- a-S58Si23As19: an ML model of a learned potential density ρ 2.1 g/cc
- cubic KBr(100) on a tetragonal CuGaSe2(110) substrate: ML-r2SCAN+rVV10 with HSE06 band edges band offset VBM(KBr) − VBM(CuGaSe2) -2.0 eV
- Zn4Hg3Se7 (P4/nnc): ML-DD-RSH-CAM with spin-orbit coupling predicted band-gap energy 1.4 eV
- SnMo2Hf3C8 (P3m1): ML-PBEsol G 135 GPa
- TiMnGeO5 (P-1): ML-r2SCAN+U and HSE06 high-frequency dielectric constant 4.3
- In0.875Ga0.125As0.25P0.75/Al0.25Ga0.75As on InP(001): ML-HSE06 with spin–orbit coupling (remark: this method failed a lab check) band offset CBM(Al0.25Ga0.75As) − CBM(In0.875Ga0.125As0.25P0.75) 0.2 eV
- FrRb2Ag3P2 (R-3m): ML-r2SCAN+rVV10 hole mass 0.9 m_e
- Pt(111)/ML MoTe2 contact: ML-r2SCAN+rVV10 rigid work of separation 1.4 J/m^2
- WSc2O6 (I213): ML-r2SCAN ion-clamped dielectric constant (r²SCAN) 4.6
- WO2 (P63/mmc), neutral V_O, O-rich: ML-r2SCAN+D4 energy of formation 5.0 eV
- TiY2LiO5Cl (P4/nmm): ML-HSE06 predicted band-gap energy 4.5 eV
- As (Fm-3m), isolated Sn impurity: ML-r2SCAN solution enthalpy referenced to the pure solute element 0.1 eV